README: all listed values are machine-learned estimates of what the stated method would give and should not be cited as calculations or measurements. Some random noise has been added.

The ML-HSE06 data give the defect-defect binding energy for substitutional Si on the N site directly beside Si occupying one N site in BN (F-43m) (remark: all defects neutral) as 1.9 eV.
For the interface between La(111) and fluorite-type CaF2(110) containing S at a dose of 1.1e15 cm^-2 (remark: this method failed a lab check: a work of adhesion's change between two substrates), the relaxed separation energy per unit area at the ML-r2SCAN+rVV10 level of theory is about 0.8 J/m2.
For the 1NN complex of Mo occupying one Ge site with Zr occupying one Ge site in germanium, the ML-HSE06 neutral complex binding energy is 1.6 eV.
The ML-r2SCAN prediction for the dopant segregation energy of the Sc interstitial at the Si(001) face beneath a layer of TiAl (L10) (remark: an idealized interface) is about -2.7 eV.
For a defect pair in Si with a single Pd atom replacing Si next to interstitial Zn, the ML-HSE06 pairing energy (isolated neutral defects minus neutral pair, positive if bound) is about 1.89 eV.
